Machine-learning estimates, not calculations

[surrogate r²SCAN+rVV10] tetragonal Fe₂B(001)/hexagonal Sr(0001): work of separation W_sep = 2.35 J/m2
[surrogate r²SCAN+rVV10] orthorhombic IrGe(011)/hexagonal ZrTe(10-11): work of separation W_sep = 2.8 J/m2
[surrogate r²SCAN+rVV10] orthorhombic Y₃Ge₅(010)/hexagonal TiSe(10-10): work of separation W_sep = 1.13 J/m2
[surrogate r²SCAN+rVV10] orthorhombic Nb₃B₄(101)/rhombohedral YOF(0001) (remark: this method failed a lab check: work of separation): work of separation W_sep = 0.99 J/m2